compound & functional & work of separation without relaxation [J/m^2] \\
\hline
1L MoSSe (S side down)/molybdenum(111) interface & ML-r2SCAN+rVV10 & 2.41 \\